Output of a DFT surrogate for possibly hypothetical materials:

We ran ML-DD-RSH-CAM on Al on Zn's site in NiZn3O4 [Cm] (remark: further charges may be stable) and found that its transition level ε(+1/0) measured from the VBM is 3.51 eV.